Estimated by a model fitted to DFT

crystal; functional; remark; result
strontium(111) on a β-gallia-structured alumina(100) substrate; ML-estimated r2SCAN+rVV10; this method failed a lab check: a work of adhesion's change between two substrates; reversible work per unit area to separate the interface into two free surfaces 0.42 J m-2
Fm-3m ScS(100) on C2/m CoGe(100); ML-estimated r2SCAN+rVV10; -; work per unit area to separate the interface into two free surfaces 1.76 J m-2
cubic cobalt disilicide (111) on top of monoclinic PbTi3O7(001); ML-estimated r2SCAN+rVV10; this method failed a lab check: work of separation; work per unit area to separate the interface into two free surfaces 1.68 J m-2
bct protactinium(110) on top of L10 platinum manganese (110); ML-estimated r2SCAN+rVV10; -; work per unit area to separate the interface into two free surfaces 4.16 J m-2
titanium nitride (001) on a Si-terminated pentamolybdenum trisilicide (110) substrate; ML-estimated r2SCAN+rVV10; this method has passed no lab check, and failed one on pairs that react; reversible work per unit area to separate the interface into two free surfaces 1.58 J m-2
rhodium(001) on an yttrium fluoride (010) substrate; ML-estimated r2SCAN+rVV10; this method failed a lab check: a work of adhesion's change between two substrates; reversible work per unit area to separate the interface into two free surfaces 0.58 J m-2
hexagonal technetium(0001) on top of C15 MgCu2(100); ML-estimated r2SCAN+rVV10; -; work per unit area to separate the interface into two free surfaces 3.24 J m-2
tetragonal strontium molybdate (112) on top of silica(110) (I-42d); ML-estimated r2SCAN+rVV10; -; work per unit area to separate the interface into two free surfaces 1.44 J m-2
4H-CdBr2(0001) on top of rhombohedral RbHoO2(0001); ML-estimated r2SCAN+rVV10; -; work per unit area to separate the interface into two free surfaces 0.23 J m-2
Ce(111) on GeO2(100) (rutile structure); ML-estimated r2SCAN+rVV10; this method failed a lab check: a work of adhesion's change between two substrates; reversible work per unit area to separate the interface into two free surfaces 4.07 J m-2
orthorhombic cobalt monoboride (001) on top of body-centered tetragonal indium(110); ML-estimated r2SCAN+rVV10; -; work per unit area to separate the interface into two free surfaces 2.56 J m-2
orthorhombic chrome carbide (001) on top of orthorhombic palladium disulfide (001); ML-estimated r2SCAN+rVV10; this method failed a lab check: work of separation; work per unit area to separate the interface into two free surfaces 2.42 J m-2
Cmcm HfSi2(010) on Pm-3m BaSnO3(100); ML-estimated r2SCAN+rVV10; this method failed a lab check: work of separation; work per unit area to separate the interface into two free surfaces 2.67 J m-2
trigonal discandium carbide (0001) on top of cubic LaPt2(111); ML-estimated r2SCAN+rVV10; -; work per unit area to separate the interface into two free surfaces 2.73 J m-2
fcc palladium(110) on top of orthorhombic Nb2B3(010); ML-estimated r2SCAN+rVV10; -; work per unit area to separate the interface into two free surfaces 4.55 J m-2
Pa-3 PdSb2(110) on Fm-3m Cu(100); ML-estimated r2SCAN+rVV10; -; work per unit area to separate the interface into two free surfaces 2.28 J m-2
Im-3m Mo(100) on Pnma Cr3C2(001); ML-estimated r2SCAN+rVV10; -; work per unit area to separate the interface into two free surfaces 5 J m-2
Re(0001) on ZrO2(001) (baddeleyite structure); ML-estimated r2SCAN+rVV10; this method failed a lab check: a work of adhesion's change between two substrates; reversible work per unit area to separate the interface into two free surfaces 1.68 J m-2
trigonal silver subfluoride (01-11) on top of δ-Ni2Si(001); ML-estimated r2SCAN+rVV10; -; work per unit area to separate the interface into two free surfaces 1.95 J m-2
Pm-3m AuZn(110) on R3m NiS(02-21); ML-estimated r2SCAN+rVV10; -; work per unit area to separate the interface into two free surfaces 1.51 J m-2
Pm-3m LaZn(100) on Pnma NiSi(011); ML-estimated r2SCAN+rVV10; -; work per unit area to separate the interface into two free surfaces 3.03 J m-2
tetragonal manganese aluminum (001) on top of tetragonal lanthanum copper oxysulfide (102); ML-estimated r2SCAN+rVV10; this method failed a lab check: work of separation; work per unit area to separate the interface into two free surfaces 1.79 J m-2
fluorite-type PtIn2(110) on top of orthorhombic AuSn4(010); ML-estimated r2SCAN+rVV10; -; work per unit area to separate the interface into two free surfaces 1.26 J m-2
trigonal zirconium ditelluride (0001) on top of bcc radium(100); ML-estimated r2SCAN+rVV10; -; work per unit area to separate the interface into two free surfaces 0.96 J m-2